ML-r2SCAN+rVV10 predicts that triclinic ordered Hg0.4Zn0.6Te (#2) has a me* of 0.09 m₀. ML-HSE06 on a learned potential's paths gives Va(Mg) migration in cubic Mg14Si9C (#225) (ion charge: 2, path: the easiest) a migration barrier of 0.6 eV. ML-DFT-r2SCAN gives the (111) surface of Tl2LaHoO6 (Pc) (from the bulk band edges) (remark: 4f levels left out) an ionization potential of 6.0 eV. an ML model of the study of adsorption in HSE06 (starting from r2SCAN's structures) predicts that the (01-18) surface of Mg2Sn2Se3S (R-3m) has an OH adsorption energy (HSE06) of 0.4 eV.